# Neural-network predictions for possibly hypothetical materials (not calculations)

Ba2Ag5Si (Cmcm) was studied in ML-r²SCAN, where its DOS(EF) equals 0.428 per eV per atom.
Within ML-r²SCAN, Al4Nb2Ti (I4/mmm, no. 139) is found to have a DOS(EF) of 0.242 per eV per atom.
Within ML-r²SCAN, AgNi3Zn (P2/m, no. 10) is found to have a DOS(EF) of 0.78 per eV per atom.
Within ML-r²SCAN, AuFeIr2 (R-3m, no. 166) is found to have a DOS(EF) of 0.75 per eV per atom.
Within ML-r²SCAN+rVV10, Mo2NiS4Se2 (Cc, no. 9) is found to have a DOS(EF) of 0.115 per eV per atom.
Within ML-r²SCAN, Ac2AsSe (P4/mmm, no. 123) is found to have a DOS(EF) of 0.332 per eV per atom.
Within ML-r²SCAN, Co3Cu3Pd3S4Se8 (Pmmm, no. 47) is found to have a DOS(EF) of 0.393 per eV per atom.
Within ML-r²SCAN, GaRhZn3 (P213, no. 198) is found to have a DOS(EF) of 0.242 per eV per atom.